the InAlAs (In content 68.75%)–Al0.6875Ga0.3125As0.625P0.375 heterointerface on GaAs(001) was studied in ML-HSE06+SOC (remark: this method failed a lab check), where its ΔE_v (In0.6875Al0.3125As relative to Al0.6875Ga0.3125As0.625P0.375) equals 0.57 eV. Within ML-HSE06+SOC, GaAs0.3125P0.6875/In0.0625Al0.25Ga0.6875P on GaAs(001) (remark: this method failed a lab check) is found to have a ΔE_v (GaAs0.3125P0.6875 relative to In0.0625Al0.25Ga0.6875P) of 0.27 eV. Within ML-HSE06+SOC, the ZnCdSe (Zn content 25%)–Zn0.5Mg0.5Se0.5Te0.5 heterointerface on Zn0.25Cd0.75Se(001) (remark: this method failed a lab check) is found to have a ΔE_v (Zn0.25Cd0.75Se relative to Zn0.5Mg0.5Se0.5Te0.5) of -0.20 eV. the Al0.25Ga0.75As0.75Sb0.25–GaAsP (P content 87.5%) heterointerface on InP(001) was studied in ML-HSE06+SOC (remark: this method failed a lab check), where its ΔE_v (Al0.25Ga0.75As0.75Sb0.25 relative to GaAs0.125P0.875) equals 0.18 eV.